These calculated values have been blurred a little, so none is exact

When a N–Sb defect pair (N$_{\mathrm{O}}$–Sb$_{\mathrm{Sn}}$) in rutile tin dioxide is calculated with approximate HSE06 (remark: N_O–Sb_Sn(+6) may not be converged; the host may rearrange around N_O–Sb_Sn(+6); N_O(+5) can rearrange into a lower defect; N_O(+5) may not be converged; the host may rearrange around N_O(+5)), the complex binding energy for N$_{\mathrm{O}}^{+5}$ + Sb$_{\mathrm{Sn}}^{+1}$ ⇌ (N$_{\mathrm{O}}$–Sb$_{\mathrm{Sn}}$)$^{+6}$ (positive = bound) is -0.6 eV.